Surrogate-model predictions

orthorhombic PtGeSe(100) with a rutile IrO2(110) overlayer / ML-r2SCAN+rVV10 (remark: this method failed a lab check: work of separation) / ideal work of separation (W_sep): 2.3 J/m²
rhombohedral Ga2O3(10-11) with a hexagonal AlB2(0001) overlayer / ML-r2SCAN+rVV10 (remark: this method failed a lab check: work of separation) / ideal work of separation (W_sep): 2.6 J/m²
cubic Ba2MgWO6(111) with a palmierite-type Ba3P2O8(0001) overlayer / ML-r2SCAN+rVV10 / ideal work of separation (W_sep): 1.6 J/m²
P4/mmm TiAlN2(110) [rock salt (100)] on P63/mmc Ru(10-11) / ML-r2SCAN+rVV10 / ideal work of separation (W_sep): 3.2 J/m²
I4/mmm In(101) on P3221 CaIr2P2(0001) / ML-r2SCAN+rVV10 (remark: this method failed a lab check: work of separation) / ideal work of separation (W_sep): 1.7 J/m²
Fm-3m Cu(111) on P21/m Ta2Se3(10-1) / ML-r2SCAN+rVV10 / ideal work of separation (W_sep): 1.1 J/m²
Pnma Cr3C(011) on Cmcm ZrSi(010) / ML-r2SCAN+rVV10 / ideal work of separation (W_sep): 4.1 J/m²
cubic HfB12(100) with an orthorhombic Nb5B6(010) overlayer / ML-r2SCAN+rVV10 / ideal work of separation (W_sep): 4.9 J/m²
fcc Pb(111) with a kagome CoSn(0001) overlayer / ML-r2SCAN+rVV10 / ideal work of separation (W_sep): 2 J/m²
Pm-3m TbHg(110) on Pm-3m LuPd(111) / ML-r2SCAN+rVV10 / ideal work of separation (W_sep): 2.3 J/m²
fcc Cu(111) with an orthorhombic Cu3Sn(021) overlayer / ML-r2SCAN+rVV10 / ideal work of separation (W_sep): 2.8 J/m²
hexagonal PdTe(0001) with a hexagonal Tm(0001) overlayer / ML-r2SCAN+rVV10 / ideal work of separation (W_sep): 3.6 J/m²
tetragonal WSi2(110) with a hexagonal TaB2(0001) overlayer / ML-r2SCAN+rVV10 / ideal work of separation (W_sep): 5.2 J/m²
orthorhombic Te2SO7(010) with a tetragonal SrHCl(001) overlayer / ML-r2SCAN+rVV10 / ideal work of separation (W_sep): 0.2 J/m²
orthorhombic YAlO3(001) with a hexagonal NbB2(0001) overlayer / ML-r2SCAN+rVV10 (remark: this method failed a lab check: work of separation) / ideal work of separation (W_sep): 2.2 J/m²
α-SrTa2O6(100) with a β-K2SO4(001) overlayer / ML-r2SCAN+rVV10 / ideal work of separation (W_sep): 0.8 J/m²
Pa-3 PdSb2(110) on Fd-3m LuIr2(110) / ML-r2SCAN+rVV10 / ideal work of separation (W_sep): 3.1 J/m²
Fm-3m LiBr(110) on Cmm2 V2MoO8(010) / ML-r2SCAN+rVV10 / ideal work of separation (W_sep): 0.6 J/m²
cubic CeO2(111) with a trigonal CaMg2As2(0001) overlayer / ML-r2SCAN+rVV10 / ideal work of separation (W_sep): 1 J/m²
tetragonal FeF2(001) with a tetragonal HfO2(100) overlayer / ML-r2SCAN+rVV10 / ideal work of separation (W_sep): 1.3 J/m²
rhombohedral GaF3(01-12) with a tetragonal Ba2OTe(001) overlayer / ML-r2SCAN+rVV10 / ideal work of separation (W_sep): 0.5 J/m²
bcc K(110) with a fcc Rh(100) overlayer / ML-r2SCAN+rVV10 / ideal work of separation (W_sep): 1.3 J/m²
cubic Mo3Ga(110) with a MAX-phase Ti2AlN(0001) overlayer / ML-r2SCAN+rVV10 / ideal work of separation (W_sep): 4.7 J/m²
hexagonal WSe2(0001) with a cubic YbHg(111) overlayer / ML-r2SCAN+rVV10 (remark: this method failed a lab check: work of separation) / ideal work of separation (W_sep): 1 J/m²
orthorhombic CuTe(001) with a monoclinic Pt3Si(110) overlayer / ML-r2SCAN+rVV10 / ideal work of separation (W_sep): 1 J/m²
cubic AgCl(100) with a cubic BaMoO3(100) overlayer / ML-r2SCAN+rVV10 (remark: this method failed a lab check: work of separation) / ideal work of separation (W_sep): 1.2 J/m²
Cmcm YGe3(010) on R-3m NaHoS2(10-14) / ML-r2SCAN+rVV10 (remark: this method failed a lab check: work of separation) / ideal work of separation (W_sep): 1.5 J/m²
RuAl(110)/anti-rutile-structured Ti2N(110) stack / ML-r2SCAN+rVV10 (remark: this method has passed no lab check, and failed one on pairs that react) / separation work: 3.6 J/m²
1T-PtTe2(0001) with a β-W(110) overlayer / ML-r2SCAN+rVV10 / ideal work of separation (W_sep): 2.2 J/m²
hexagonal Ti(0001) with an orthorhombic Pd7Se4(010) overlayer / ML-r2SCAN+rVV10 / ideal work of separation (W_sep): 4 J/m²
P63/mmc Ti(0001) on Pm-3m PdCu3(111) / ML-r2SCAN+rVV10 / ideal work of separation (W_sep): 4.3 J/m²
δ-Ni2Si(100) with an orthorhombic YSi(111) overlayer / ML-r2SCAN+rVV10 / ideal work of separation (W_sep): 3.2 J/m²